Estimated by a model fitted to DFT

With surrogate HSE06, we obtain for N diffusing interstitially in SiC (space group F-43m, cubic) (3C, singly negative) a migration barrier of 2.42 eV.